Estimates for ideal, clean interfaces

Within ML-predicted r²SCAN+rVV10, the Fm-3m TbTe(100)/I4_1/amd YSi2(001) interface is found to have a work of separation of 1.05 J/m².